Estimates from a network trained on simulations for possibly hypothetical materials

When AlBO$_3$ (aluminum orthoborate) (R$\bar{3}$c) is calculated with ML-HSE06, on the structure from r2SCAN+U, the high-frequency dielectric constant is 2.98.
When RaTiYSmO6 (R3) is calculated with ML-r2SCAN meta-GGA, the high-frequency dielectric constant ε$_∞$ (r2SCAN) is 4.59.
We ran ML-r2SCAN meta-GGA on Sc$_2$OSe$_2$ (Pnma) and found that its high-frequency dielectric constant is 7.88.
We ran ML-r2SCAN meta-GGA on Cs$_2$HgGeTe$_4$ (I$\bar{4}$2m) and found that its high-frequency dielectric constant is 6.88.
When LuNb$_3$O$_9$ (P1) is calculated with ML-HSE06 hybrid DFT, the high-frequency dielectric constant is 4.81.
We ran ML-r2SCAN meta-GGA on Na$_2$CaPbO$_4$ (R3m) and found that its high-frequency dielectric constant ε$_∞$ (r2SCAN) is 3.93.
We ran ML-r2SCAN and r2SCAN+rVV10 on SrLaAgS$_3$ (P2$_1$/m) and found that its high-frequency dielectric constant is 5.72.
We ran ML-r2SCAN meta-GGA on La$_2$Zr$_2$O$_7$ (lanthanum zirconate) (C2/m) and found that its high-frequency dielectric constant ε$_∞$ (r2SCAN) is 3.57.
We ran ML-r2SCAN meta-GGA on RbLu(SeO$_4$)$_2$ (P2/c) and found that its high-frequency dielectric constant is 2.79.
When NaBa3NpO6 (R-3c) is calculated with ML-r2SCAN+U and HSE06, the high-frequency dielectric constant is 3.64.
When Hf$_8$SiMo$_2$O$_{24}$ (F$\bar{4}$3m) is calculated with ML-HSE06 hybrid DFT, the high-frequency dielectric constant is 4.40.
We ran ML-HSE06 hybrid DFT on Ca$_4$Bi$_2$O (P2$_1$/m) and found that its high-frequency dielectric constant is 9.5.
We ran ML-HSE06 hybrid DFT on RbIn(SCN)$_4$ (P2$_1$2$_1$2) and found that its high-frequency dielectric constant is 2.95.
When SbZnO3 (R3) is calculated with ML-HSE06 hybrid DFT, the high-frequency dielectric constant is 4.73.
When Ca$_2$BN$_2$Cl (Pnma) is calculated with ML-r2SCAN meta-GGA, the high-frequency dielectric constant ε$_∞$ (r2SCAN) is 3.48.
When HgZn$_4$Se$_5$ (I$\bar{4}$m2) is calculated with ML-HSE06 hybrid DFT, the high-frequency dielectric constant is 6.68.